Machine-learning estimates (not simulated directly)

a HfSi2/ZnSe(001) Schottky junction was studied in ML-r2SCAN, where its energy per unit interface area equals -0.14 J/m^2.
a Ho/InGaAs2(110) Schottky junction was studied in ML-r2SCAN, where its energy per unit interface area equals -3.57 J/m^2.
Within ML-r2SCAN, a ScCu2Ga/GaAs(100) Schottky junction is found to have an energy per unit interface area of 0.11 J/m^2.
Within ML-r2SCAN, a LaRh3/ZnO(0001) Schottky junction is found to have an energy per unit interface area of -2.17 J/m^2.
a MoB/Si(100) Schottky junction, with Ba segregation was studied in ML-r2SCAN, where its energy per unit interface area equals 1.49 J/m^2.
Within ML-r2SCAN, a Pt3Zn/diamond(111) Schottky junction is found to have an energy per unit interface area of 3.65 J/m^2.
a MoN/H-terminated diamond(100) Schottky junction was studied in ML-r2SCAN, where its energy per unit interface area equals -1.55 J/m^2.
Within ML-r2SCAN, RhBi2 on InAlP2(110) is found to have an energy per unit interface area of 0.69 J/m^2.
a HfRu/BeTe(001) Schottky junction was studied in ML-r2SCAN, where its energy per unit interface area equals 1.23 J/m^2.
an YIr/β-Ga2O3(100) Schottky junction was studied in ML-r2SCAN, where its energy per unit interface area equals -2.92 J/m^2.
Within ML-r2SCAN, a LaH2/AlAs(110) Schottky junction is found to have an energy per unit interface area of -0.36 J/m^2.
a Re/Ge(110) Schottky junction was studied in ML-r2SCAN, where its energy per unit interface area equals 1.41 J/m^2.
an YPd3/Si(100) Schottky junction, with Sc segregation was studied in ML-r2SCAN, where its energy per unit interface area equals -0.29 J/m^2.
Within ML-r2SCAN, a TaRh3/SiGe(100) Schottky junction is found to have an energy per unit interface area of -0.25 J/m^2.
Within ML-r2SCAN, a TaRh3/Ge(110) Schottky junction is found to have an energy per unit interface area of 0.45 J/m^2.
Within ML-r2SCAN, a ZrGe2/In2AsP(001) Schottky junction is found to have an energy per unit interface area of -0.09 J/m^2.
Within ML-r2SCAN, an YRh5/6H-SiC(000-1) Schottky junction is found to have an energy per unit interface area of -0.47 J/m^2.
a NiSb/AlSb(001) Schottky junction was studied in ML-r2SCAN, where its energy per unit interface area equals 0.75 J/m^2.
a Hf/diamond(100) Schottky junction was studied in ML-r2SCAN, where its energy per unit interface area equals 2.00 J/m^2.
Within ML-r2SCAN, CaSi on AlP(001) is found to have an energy per unit interface area of -0.05 J/m^2.
Within ML-r2SCAN, an Os/SiGe(110) Schottky junction is found to have an energy per unit interface area of 1.34 J/m^2.
Within ML-r2SCAN, a ZrIr2/GaSb(110) Schottky junction is found to have an energy per unit interface area of 0.72 J/m^2.
a Re2P/c-BN(001) Schottky junction was studied in ML-r2SCAN, where its energy per unit interface area equals 4.42 J/m^2.
a Ti5Si3/O-terminated diamond(110) Schottky junction was studied in ML-r2SCAN, where its energy per unit interface area equals -3.71 J/m^2.
an Ag3Sn/Si(111) Schottky junction was studied in ML-r2SCAN, where its energy per unit interface area equals 0.68 J/m^2.
Within ML-r2SCAN, YRh2 on Si(001), with segregated Mg is found to have an energy per unit interface area of -0.54 J/m^2.
Within ML-r2SCAN, an IrO2/4H-SiC(000-1) Schottky junction is found to have an energy per unit interface area of -3.73 J/m^2.
Ir on AlP(001) was studied in ML-r2SCAN, where its energy per unit interface area equals 0.57 J/m^2.
WN on GaN(0001) was studied in ML-r2SCAN, where its energy per unit interface area equals -0.29 J/m^2.
Within ML-r2SCAN, a RhPb2/InP(100) Schottky junction is found to have an energy per unit interface area of 0.54 J/m^2.
Within ML-r2SCAN, a ScAg/Ga2AsSb(001) Schottky junction is found to have an energy per unit interface area of -0.85 J/m^2.
Within ML-r2SCAN, an Y5Ge3/In2AsP(001) Schottky junction is found to have an energy per unit interface area of -1.15 J/m^2.